Surrogate-model predictions

Task: estimate the ML-predicted HSE06 result for La substituting for Zr next to P at a Zr site in monoclinic ZrO2.
Answer: binding energy with the Fermi level at the conduction band's bottom -0.01 eV

Task: estimate the estimated HSE06 result for a nearest-neighbor pair of nitrogen at an oxygen site and substitutional fluorine on the oxygen sublattice in wurtzite BeO.
Answer: binding energy in the neutral charge state 6.4 eV

Q: What does ML-estimated HSE06 give for the first-neighbour pair formed by a single O vacancy and one Se atom in place of a host O atom in monoclinic HfO2?
A: The neutral binding energy is 0.66 eV.

Q: What does ML-predicted HSE06 give for a complex of Be at a site normally held by Ga and the O interstitial at nearest-neighbour separation in ZB GaAs?
A: The binding energy (Fermi level at the valence band's top) is 0.35 eV.